Calculated results with some random noise added

m-HfO2, Zr on the Hf site beside S substituting for O | approximate HSE06 | fixed-charge binding energy (q = +4): -0.16 eV